Estimated by a model fitted to DFT

According to surrogate HSE06, Sc at a site normally held by C with O occupying one C site as its nearest neighbour in 4H-SiC (P63mc) has a binding energy of the neutral pair of 2.33 eV. According to ML-HSE06, the nearest-neighbour configuration of the Ag-on-Hf substitution and one Li atom in an interstitial position in baddeleyite-type HfO2 (remark: shallow levels aren't counted) has a (+1/0) level measured from the valence band maximum of 0.54 eV.